Surrogate-model predictions

surrogate HSE06 run on monoclinic HfO2, one P atom in place of a host Hf atom and one Mn atom in an interstitial position side by side (remark: shallow levels aren't counted) finished: +5/+4 thermodynamic level (from VBM) = 1.07 eV